Machine-learning estimates for possibly hypothetical materials.

Within ML-HSE06 + spin-orbit coupling, Zn0.125Cd0.875Se0.625Te0.375/In0.8125Al0.0625Ga0.125Sb on InSb(001) (remark: this method failed a lab check) is found to have a hole barrier from the first layer into the second of -0.8 eV.
La2MgZnSe5 (Cmc21) was studied in ML-r²SCAN (remark: without LO-TO splitting), where its highest zone-center phonon frequency equals 282 cm⁻¹.